All results below come from a machine-learned surrogate that estimates what the named method would give; none is a calculation or measurement. Some random noise has been added.

The surrogate HSE06 functional places the pair binding energy (neutral charge states, negative if unbound) for the defect formed when an empty P lattice site captures an extra Ni atom between lattice sites in InP at about 2.0 eV.
In surrogate r2SCAN, the interfacial dopant segregation energy associated with a single Au interstitial where YPt2 (relaxed from COD 2310882) meets Si(001) (remark: an idealized interface) is about -2.4 eV.
For the relaxed interfacial work of separation of the interface between Au(001) and IrO2(101) (rutile structure) containing H at an areal density of 10.2 nm^-2 (remark: this method has passed no lab check, and failed one on pairs that react), surrogate r2SCAN+rVV10 yields 0.8 J/m².
Applied to Zn substituting for Si at the plane of contact between amorphous Nb2O5 and Si(001) (remark: an idealized interface; a learned potential made the glass), surrogate r2SCAN gives the dopant segregation energy as -1.5 eV.
Property: interfacial work of separation; system: Nb2O5(111) (B-type pentoxide structure) coated with Au(111), with a sheet density of 4.0e14 C atoms per cm² at the boundary (remark: this method failed a lab check: a work of adhesion's change between two substrates); surrogate r2SCAN+rVV10 value: 0.4 J/m².
